crystal  space group  functional  shear elastic modulus [GPa]
SrBe2P2  I4/mmm, no. 139  ML-r2SCAN meta-GGA  39.6